Estimates, from a fitted model

Columns: ML-estimated fundamental gap [eV]; ML-estimated volume per atom V₀ [Å³]; ML-estimated coefficient of thermal conductivity [W/(m K)]; ML-estimated Hill shear modulus [GPa]; ML-estimated enthalpy of formation ΔH_f [eV/atom]
Bi₁.₉Sr₀.₁ClIO₂ 1.93 22.0 0.85 22.2 -1.2
Sr₃Zr₂Se₇ 1.05 27.5 0.86 27.8 -1.9
Zn₅Si₃ 0.92 17.01 9.8 46.1 -0.03
Cs₂ZnBi₄S₈ 1.50 28.6 0.478 15.7 -0.67
Li2Cu5Si4S14 2.24 19.06 1.66 21.6 -0.70
Ca3Ta2ZnO9 4.54 12.14 1.98 70 -3.1
Cs₂SnI₅.₇Cl₀.₃ 1.29 43.9 0.383 5.0 -1.1
LuPb₂I₄Cl₃ 2.88 35.7 0.440 8.0 -1.3